Estimates for ideal, clean interfaces

We ran ML-estimated r²SCAN+rVV10 on TiIr₃(100) deposited on molybdenum digermanide (101) and found that its work of separation is 4.2 J/m². We ran ML-estimated r²SCAN+rVV10 on iron(110) deposited on chromium tetraboride (101) and found that its work of separation is 4.32 J/m².